Estimates for ideal, clean interfaces

Pmn21 WTe2(001) on P-3m1 BaMg2Bi2(10-11) by ML-estimated r2SCAN+rVV10 (remark: this method failed a lab check: work of separation) => ideal work of separation 0.4 J/m2
P-6m2 WN(0001) on I-42d SiO2(101) by ML-estimated r2SCAN+rVV10 (remark: this method failed a lab check: work of separation) => ideal work of separation 2.7 J/m2
hexagonal AuSn(101̄1)/tetragonal Ti₄O₅(100) by ML-estimated r2SCAN+rVV10 => ideal work of separation 2.1 J/m2
hexagonal Zr(101̄1)/tetragonal Ta₂Ni(110) by ML-estimated r2SCAN+rVV10 => ideal work of separation 4.4 J/m2
Sn(100) on YF3(111) (β-YF3 structure) by ML-estimated r2SCAN+rVV10 (remark: this method failed a lab check: a work of adhesion's change between two substrates) => ideal work of separation 0.3 J/m2
Mg(0001)–Sr-terminated SrMoO₃(001) interface by ML-estimated r2SCAN+rVV10 (remark: this method has passed no lab check, and failed one on pairs that react) => ideal work of separation 0.9 J/m2
Na(110)–CeO₂(111) interface by ML-estimated r2SCAN+rVV10 (remark: this method failed a lab check: a work of adhesion's change between two substrates) => ideal work of separation 1.2 J/m2
tetragonal PbClF(001)/tetragonal ZrO₂(001) by ML-estimated r2SCAN+rVV10 => ideal work of separation 0.3 J/m2
hexagonal Zr(101̄1)/α-Pt₂Si(100) by ML-estimated r2SCAN+rVV10 => ideal work of separation 4.4 J/m2
rock-salt ThP(100)/orthorhombic SiSe₂(110) by ML-estimated r2SCAN+rVV10 (remark: this method failed a lab check: work of separation) => ideal work of separation 0.5 J/m2
Pm-3m RuAl(110) on I4/mcm Hf2Si(211) by ML-estimated r2SCAN+rVV10 => ideal work of separation 4.3 J/m2
hexagonal NbN(101̄0)/tetragonal AgAlSe₂(110) by ML-estimated r2SCAN+rVV10 (remark: this method failed a lab check: work of separation) => ideal work of separation 0.6 J/m2
Cr(110)–MoSi₂(101) interface by ML-estimated r2SCAN+rVV10 (remark: this method has passed no lab check, and failed one on pairs that react) => ideal work of separation 4.1 J/m2
zinc-blende AlSb(110)/cubic BeS(110) by ML-estimated r2SCAN+rVV10 => ideal work of separation 0.2 J/m2
α-Ga(100)/tetragonal Bi₂O₂Se(101) by ML-estimated r2SCAN+rVV10 (remark: this method failed a lab check: work of separation) => ideal work of separation 0.7 J/m2
cubic NiAl(110)/tetragonal Ga₂Te₅(100) by ML-estimated r2SCAN+rVV10 (remark: this method failed a lab check: work of separation) => ideal work of separation 0.7 J/m2